Properties predicted by machine learning for materials that may not exist (not calculations).

With ML-r²SCAN, we obtain for ordered KSr₂.₅Ca₁.₅Cu₁₀Ge₅ in P4mm a smallest principal Drude plasma energy ħω_p of 1.24 eV. With ML-r²SCAN, we obtain for CeRuGa in Pnma a smallest principal Drude plasma energy ħω_p of 1.89 eV.